Surrogate-model predictions for known or invented materials (not first-principles results)

Fm-3m NaBr(100) on P-4m2 AlGaAs2(001) [zincblende (100)] by ML-r²SCAN+rVV10 (remark: this method failed a lab check) -> interface separation energy 0.42 J/m2
rhombohedral RbTmS₂ (0001)/orthorhombic BiTaO₄ (010) by ML-r²SCAN+rVV10 (remark: this method failed a lab check) -> interface separation energy 0.74 J/m2
hexagonal Pd₂Ge (101̄0)/B1 HoAs (100) by ML-r²SCAN+rVV10 (remark: this method failed a lab check) -> interface separation energy 1.80 J/m2
P42/mnm RuO2(100) on Fd-3m Si(111) by ML-r²SCAN+rVV10 (remark: this method failed a lab check) -> interface separation energy 3.65 J/m2
orthorhombic AlGaN₂ (100) [wurtzite (11-20)]/orthorhombic Al₄CO₄ (110) by ML-r²SCAN+rVV10 (remark: this method failed a lab check) -> interface separation energy 1.54 J/m2
P-6m2 WC(10-10) on Fd-3m MgAl2O4(110) by ML-r²SCAN+rVV10 (remark: this method failed a lab check) -> interface separation energy 1.18 J/m2
L12 ScRh₃ (111)/rhombohedral B₆As (101̄1), lattice match 2 by ML-r²SCAN+rVV10 (remark: this method failed a lab check) -> interface separation energy 4.05 J/m2
rhombohedral Ti₂O₃ (0001)/cubic GaAs (111)B, lattice match 2 by ML-r²SCAN+rVV10 (remark: this method failed a lab check) -> interface separation energy 1.87 J/m2
I-42m Cu2CdSnS4(001) on P-3m1 Ge2Sb2Te5(0001) by ML-r²SCAN+rVV10 (remark: this method failed a lab check) -> interface separation energy 0.42 J/m2
hexagonal Ta₂GaC (0001)/orthorhombic Si₂N₂O (110) by ML-r²SCAN+rVV10 (remark: this method failed a lab check) -> interface separation energy 2.80 J/m2
monoclinic CoGe (110)/monoclinic Bi₂O₃ (111̄) by ML-r²SCAN+rVV10 (remark: this method failed a lab check) -> interface separation energy 1.22 J/m2
orthorhombic YSi (010)/orthorhombic Ni₂Si (001), lattice match 2 by ML-r²SCAN+rVV10 (remark: this method failed a lab check) -> interface separation energy 2.98 J/m2
monoclinic Sr₂Ru₃O₁₀ (100)/NiAs-type RhTe (101̄0) by ML-r²SCAN+rVV10 (remark: this method failed a lab check) -> interface separation energy 0.58 J/m2
cubic Fe (100)/trigonal Ge₂As₂Te₅ (0001) by ML-r²SCAN+rVV10 (remark: this method failed a lab check) -> interface separation energy 1.75 J/m2
R-3m Bi2GeTe4(0001) on Ibam Ba2ZnBi2(011) by ML-r²SCAN+rVV10 (remark: this method failed a lab check) -> interface separation energy 0.48 J/m2
tetragonal CuAl₂ (211)/triclinic CaGe₂O₅ (010) by ML-r²SCAN+rVV10 (remark: this method failed a lab check) -> interface separation energy 1.52 J/m2